Surrogate-model predictions for real and hypothetical materials (not calculations)

We ran ML-r2SCAN+rVV10 on SrGd2O4(100)/CaS(100) (remark: this method failed a lab check) and found that its work of separation is 0.72 J/m².

We ran ML-r2SCAN+rVV10 on Hf(10-10)/CuGaSe2(101) (remark: this method failed a lab check) and found that its work of separation is 2.76 J/m².

We ran ML-r2SCAN+rVV10 on Zr2InN(0001)/MgGeP2(001) (remark: this method failed a lab check) and found that its work of separation is 3.50 J/m².

When tetragonal GeO2(100)/KCl(100) is calculated with ML-r2SCAN+rVV10 (remark: this method failed a lab check), the work of separation is 0.25 J/m².

We ran ML-r2SCAN+rVV10 on ZrIr3(111)/PbBrF(001) (remark: this method failed a lab check) and found that its work of separation is 0.94 J/m².

We ran ML-r2SCAN+rVV10 on P63mc BeO(11-20) on R-3m LaSb5O12(10-14) (remark: this method failed a lab check) and found that its work of separation is 0.95 J/m².

When NiAl(110)/c-BN(100) is calculated with ML-r2SCAN+rVV10 (remark: this method failed a lab check), the work of separation is 2.47 J/m².

We ran ML-r2SCAN+rVV10 on Cmcm Al2TiO5(010) on R-3m LiPb(10-11) (remark: this method failed a lab check) and found that its work of separation is 1.15 J/m².

When Sc4C3(100)/BeO(0001)A is calculated with ML-r2SCAN+rVV10 (remark: this method failed a lab check), the work of separation is 2.42 J/m².

We ran ML-r2SCAN+rVV10 on Ima2 Ca2Al2O5(010) on R-3m SrUO4(11-20) (remark: this method failed a lab check) and found that its work of separation is 1.66 J/m².

We ran ML-r2SCAN+rVV10 on GaAs(110)/ScNiSb(110) (remark: this method failed a lab check) and found that its work of separation is 1.52 J/m².

We ran ML-r2SCAN+rVV10 on AlN(0001)A/MoP2(111) (remark: this method failed a lab check) and found that its work of separation is 2.95 J/m².

We ran ML-r2SCAN+rVV10 on MgTe(11-20)/Ca3AsN(001), lattice match 2 (remark: this method failed a lab check) and found that its work of separation is 0.94 J/m².

When Nb2Se9(010)/YN(100) is calculated with ML-r2SCAN+rVV10 (remark: this method failed a lab check), the work of separation is 0.76 J/m².

We ran ML-r2SCAN+rVV10 on cubic ZnS(110)/tetragonal ZrO2(001) (remark: this method failed a lab check) and found that its work of separation is 0.63 J/m².

When TiTe2(0001)/SnO2(101) is calculated with ML-r2SCAN+rVV10 (remark: this method failed a lab check), the work of separation is 0.41 J/m².

We ran ML-r2SCAN+rVV10 on tetragonal PbTiO3(100)/ZnGeN2(010) (remark: this method failed a lab check) and found that its work of separation is 2.33 J/m².

When BaSnO3(100)/SnF3(100) is calculated with ML-r2SCAN+rVV10 (remark: this method failed a lab check), the work of separation is 1.17 J/m².

When Ti2GaC(0001)/ZrRh3(111) is calculated with ML-r2SCAN+rVV10 (remark: this method failed a lab check), the work of separation is 5.20 J/m².

When P42/n Hf3Ge(110) on P21/c Ba2TiO4(10-1) is calculated with ML-r2SCAN+rVV10 (remark: this method failed a lab check), the work of separation is 1.91 J/m².

We ran ML-r2SCAN+rVV10 on LaZn(100)/Y2BiO2(103) (remark: this method failed a lab check) and found that its work of separation is 1.64 J/m².

When R-3c Ti2O3(11-20) on Fm-3m SrSe(100) is calculated with ML-r2SCAN+rVV10 (remark: this method failed a lab check), the work of separation is 0.74 J/m².

When PtAl(111)/NbRh3(111) is calculated with ML-r2SCAN+rVV10 (remark: this method failed a lab check), the work of separation is 4.27 J/m².

When Sm(0001)/GdGaO3(001) is calculated with ML-r2SCAN+rVV10 (remark: this method failed a lab check), the work of separation is 2.68 J/m².

We ran ML-r2SCAN+rVV10 on VN(100)/LiI(100) (remark: this method failed a lab check) and found that its work of separation is 0.45 J/m².

When Fm-3m BaO(100) on Fm-3m Cu(100), fit 3 is calculated with ML-r2SCAN+rVV10 (remark: this method failed a lab check), the work of separation is 1.00 J/m².

When LiNbO3(11-20)/LaP(100) is calculated with ML-r2SCAN+rVV10 (remark: this method failed a lab check), the work of separation is 1.00 J/m².

When P-3m1 ZrSe2(0001) on R-3c Al2O3(01-12) is calculated with ML-r2SCAN+rVV10 (remark: this method failed a lab check), the work of separation is 0.40 J/m².

When LaS(100)/SiO2(001) [P41212] is calculated with ML-r2SCAN+rVV10 (remark: this method failed a lab check), the work of separation is 2.03 J/m².

When BaNbO3(100)/CuAl2(101), lattice match 2 is calculated with ML-r2SCAN+rVV10 (remark: this method failed a lab check), the work of separation is 1.64 J/m².

We ran ML-r2SCAN+rVV10 on HgCdTe2(100) [zincblende (110)]/OsSb2(010) (remark: this method failed a lab check) and found that its work of separation is 0.84 J/m².

We ran ML-r2SCAN+rVV10 on SiTe2(01-11)/TlCl(100) (remark: this method failed a lab check) and found that its work of separation is 0.20 J/m².